According to ML-r2SCAN+rVV10, orthorhombic MgGeN2(010) with a hexagonal Na3Sb(10-10) overlayer (remark: this method failed a lab check) has an interface separation energy of 0.82 J/m². At the ML-r2SCAN+rVV10 level, monoclinic Ba2TiO4(001) with a tetragonal ZrO2(001) overlayer (remark: this method failed a lab check) shows an interface separation energy of 0.93 J/m². At the ML-r2SCAN+rVV10 level, monoclinic Ga2O3(100) with a rhombohedral MgCN2(01-12) overlayer (remark: this method failed a lab check) shows an interface separation energy of 0.76 J/m². At the ML-r2SCAN+rVV10 level, cubic YbPd(111) with a trigonal SnSe2(0001) overlayer (remark: this method failed a lab check) shows an interface separation energy of 2.22 J/m². At the ML-r2SCAN+rVV10 level, cubic Au(100) with a cubic Mo3Ga(100) overlayer, fit 3 (remark: this method failed a lab check) shows an interface separation energy of 3.42 J/m². According to ML-r2SCAN+rVV10, tetragonal Sr4P2O(110) with a tetragonal CaO2(001) overlayer (remark: this method failed a lab check) has an interface separation energy of 0.74 J/m². According to ML-r2SCAN+rVV10, tetragonal Cu2ZnSnS4(100) with a tetragonal SrTiN2(001) overlayer (remark: this method failed a lab check) has an interface separation energy of 0.61 J/m². At the ML-r2SCAN+rVV10 level, monoclinic TaSb2(001) with a hexagonal Sm(0001) overlayer, fit 3 (remark: this method failed a lab check) shows an interface separation energy of 3.27 J/m².